Compound, Symmetry, Theory, CBM effective mass [mₑ]
Mn₂Bi₂O₇, "Imma, #74", ML-DFT-r2SCAN, 0.94
Pb₂CaWO₆, "C2/m, #12", ML-r2SCAN+U, 0.85
Se₁₄H₂₀O₈, "C2, #5", ML-r2SCAN+rVV10, 1.17
CdInSbTe, "Pca2₁, #29", ML-r2SCAN+rVV10, 0.063
Sc₄Co₃BiO₁₂, "C2, #5", ML-r2SCAN+U, 5.0
Sr₆CdSn(AlO₃)₆, "R3̄, #148", ML-DFT-r2SCAN, 0.45
Li3Mg2NbN4, Pnnm, ML-DFT-r2SCAN, 1.07
KZn₂PH₂, "Cmcm, #63", ML-DFT-r2SCAN, 0.39
Na₃CaSr₂Bi₃, "Amm2, #38", ML-r2SCAN+rVV10, 0.121
C₈H₈ClN₃Se₅Os, "P1̄, #2", ML-r2SCAN+rVV10, 3.9
Rb₄LuSbCl₁₂, "P4/mmm, #123", ML-r2SCAN+rVV10, 1.02
Tl₃Mn₂PaS₆, "C2/m, #12", ML-r2SCAN+rVV10, 5.8
C9H10FNO3S, P-1, ML-r2SCAN+rVV10, 7.1
Pr₆Si₄S₁₇, "I4₁22, #98", ML-DFT-r2SCAN, 1.67
K₃SI, "R3, #146", ML-DFT-r2SCAN, 0.39
Ba₆Y₃Ge₅PF₂₂, "P1̄, #2", ML-r2SCAN+rVV10, 1.14
Mg₄O₃S, "Pm3̄m, #221", ML-DFT-r2SCAN, 0.34
Ga3Mo2S7, P-6, ML-r2SCAN+rVV10, 1.12
Sr₂RbI₅, "P2₁/c, #14", ML-r2SCAN+rVV10, 0.72
CuScSe2, P2/m, ML-r2SCAN+rVV10, 0.59
Cd₁₂Bi₂Te₆Br₄N₃Cl₅, "P1̄, #2", ML-r2SCAN+rVV10, 0.39
NH₄Mo₃S₆·NH₃, "P1̄, #2", ML-r2SCAN+rVV10, 2.47
K2NaAgSn2Cl12, P1, ML-r2SCAN+rVV10, 0.98
ZnNi2WO6, R3, ML-r2SCAN+U, 3.5
C₅H₄MnN₂O₅, "P2₁/c, #14", ML-r2SCAN+rVV10, 6.5
Ca₃Al₂PtO₈, "P2₁, #4", ML-DFT-r2SCAN, 2.22
Sr₃MgO₄, "P4/mmm, #123", ML-DFT-r2SCAN, 0.53
C₁₄H₂₄N₆O₁₂Mg₂Zn, "P1̄, #2", ML-r2SCAN+rVV10, 10.4
KLaTeS, R-3m, ML-r2SCAN+rVV10, 0.75
Ba4CaZr5O15, P4/mmm, ML-DFT-r2SCAN, 0.59
BaZnAs₂O₅, "Cmcm, #63", ML-DFT-r2SCAN, 1.04
Rb8NaLi3Y4Cl24, R3, ML-r2SCAN+rVV10, 5.3